Machine-learning estimates, not calculations

- Fm-3m Pt(110) on R-3m Sr2NI(10-14): ML-r2SCAN+rVV10 (remark: this method failed a lab check: work of separation) work of separation 2 J/m^2
- tetragonal diplatinum silicide (100)/tetragonal copper indium diselenide (110) stack: ML-r2SCAN+rVV10 (remark: this method failed a lab check: work of separation) work of separation 1.45 J/m^2
- cubic rubidium selenide (111)/monoclinic hafnium trisulfide (001) stack: ML-r2SCAN+rVV10 work of separation 0.25 J/m^2
- hexagonal dysprosium(101̄0)/tetragonal niobium phosphide (101) stack: ML-r2SCAN+rVV10 work of separation 3.77 J/m^2